A fitted model's guesses for real and hypothetical materials (not simulated directly):

Mg2Au on a Ge(110) substrate by ML-r2SCAN with HSE06 band edges (remark: this method failed a lab check) => hole barrier 0.0 eV
CoSi2 on a 4H-SiC(000-1) substrate by ML-r2SCAN with HSE06 band edges (remark: this method failed a lab check) => hole barrier 1.8 eV
TaIr3 on AlN(000-1) by ML-r2SCAN with HSE06 band edges (remark: this method failed a lab check) => hole barrier 3.1 eV
VIr3 on a GaAs(100) substrate by ML-r2SCAN with HSE06 band edges (remark: this method failed a lab check) => hole barrier 0.6 eV
Y2C on a ZnSe(110) substrate by ML-r2SCAN with HSE06 band edges (remark: this method failed a lab check) => hole barrier 1.9 eV
RhTe2 on Si(001) by ML-r2SCAN with HSE06 band edges (remark: this method failed a lab check) => hole barrier 0.6 eV
HfNi2Si2 on a ZnS(110) substrate by ML-r2SCAN with HSE06 band edges (remark: this method failed a lab check) => hole barrier 2.0 eV
Zr2Si on an α-Ga2O3(11-20) substrate by ML-r2SCAN with HSE06 band edges (remark: this method failed a lab check) => hole barrier 4.4 eV